Output of a DFT surrogate (not first-principles results):

Task: estimate the ML-r2SCAN result for Mg2Au3Bi (space group P4/mmm).
Answer: lowest plasmon energy 10 eV

Q: What does ML-r2SCAN give for CaYZnHg (space group F-43m)?
A: The lowest plasmon energy is 11 eV.

Q: What does ML-r2SCAN give for Sc6Ni5GeMo7C2 (space group F-43m)?
A: The lowest plasmon energy is 17 eV.

Q: What does ML-r2SCAN give for OsSb4 (space group Ccce)?
A: The lowest plasmon energy is 17 eV.